Properties predicted by machine learning for materials that may not exist:

ML-r2SCAN meta-GGA run on hexagonal LaMo2 [P63/mmc, No. 194] finished: rms Fermi velocity = 3.83 ×10⁵ m/s